Machine-learning estimates for known or invented materials

crystal; space group; system; method; remark; result
CLiTa; Pnma, orthorhombic; -; ML-hybrid DFT (HSE06); -; predicted band gap 0.00 eV
KNb2O8Sb; R-3, rhombohedral; neutral vacant potassium site (Va_K), K-rich limit; ML-DFT (r2SCAN); -; formation energy 6.26 eV
Gd2In5LaTi2Zn2; Amm2, orthorhombic; -; ML-DFT (r2SCAN); -; shear modulus 43.4 GPa
ZrSnSiO6; P21/c; (011) surface, from the bulk band edges; ML-DFT (r2SCAN); -; ionization potential 7.83 eV
AuGaZr; F-43m, cubic; vacant zirconium site (Va_Zr); ML-r2SCAN with HSE06 band edges; further charges may be stable; transition level above valence band (0/-1) 0.41 eV
NiAl(110)–ML WSi2N4 interface; -; -; ML-r2SCAN+rVV10; -; unrelaxed work of separation 0.34 J/m²
B5CaH3O7; P4bm, tetragonal; -; ML-DFT (r2SCAN); without LO-TO splitting; highest zone-center phonon 2806 cm-1
Ca3CeV8Ru12; P-6m2; -; ML-DFT (r2SCAN); -; formation energy -0.23 eV/atom
N4OSi3Zn; Cmm2, orthorhombic; -; ML-DFT (r2SCAN); -; static dielectric constant 7.5
ω-Ti; -; dilute Si dopant; ML-DFT (r2SCAN); -; heat of solution from its element -1.32 eV
Al3F18LiNa2Pb3; P-1, triclinic; -; ML-DFT (r2SCAN); -; hole mass 6.6 m_e
junction between GaAs and In0.625Al0.0625Ga0.3125As0.625P0.375 grown on In0.375Al0.625As(001); -; -; ML-HSE06+SOC; this method failed a lab check; electron barrier from the first layer into the second -0.10 eV
At5S4Tl3; C222, orthorhombic; -; ML-DFT (r2SCAN); -; bulk modulus 11.6 GPa
interface between RhGa and O-terminated diamond(100); -; -; ML-r2SCAN with HSE06 band edges; this method failed a lab check; electron barrier 3.38 eV
As3Hf5; I4/mcm, tetragonal; (100)-oriented surface; ML-DFT (r2SCAN); -; work function 3.73 eV
a-SiO2/a-HfO2 interface with Sm–Lu oxide interlayer (cation ratio 75:25); -; -; ML-DFT (r2SCAN); "a learned potential made the glass; this method failed a lab check; the HfO2 is largely crystalline"; threshold shift -0.431 V
AuGa; I41md, tetragonal; -; ML-DFT (r2SCAN); -; resistivity at 300 K 15.7 μΩ cm
IrTe2–ML Sb2Te3 interface; -; -; ML-r2SCAN+rVV10 with HSE06 band edges; this method failed a lab check; electron barrier 0.23 eV
Mg2O4Si; Imma, orthorhombic; magnesium-site aluminum (Al_Mg); ML-DD-RSH-CAM; further charges may be stable; transition level above valence band (+1/0) 8.44 eV
HfSe4Zr; Amm2, orthorhombic; antisite selenium on the hafnium sublattice (Se_Hf); ML-r2SCAN+rVV10 with HSE06 band edges; further charges may be stable; transition level above valence band (0/-1) 0.77 eV
Pd5Pt4Zn; Pmmm, orthorhombic; -; ML-DFT (r2SCAN); -; plasma frequency 5.23 eV
Cd21O48ScSi2Y7; Pna21, orthorhombic; -; ML-DFT (r2SCAN); without LO-TO splitting; highest zone-center phonon 926 cm-1
Li2Fe(SO4)2·6H2O; P21/c, monoclinic; (10-2)-oriented surface, from the bulk band edges; ML-r2SCAN+U; -; ionization potential 4.92 eV
BClSeY2; P63/mmc, hexagonal; (11-23)-oriented surface; ML-DFT (r2SCAN); -; surface energy 0.78 J/m2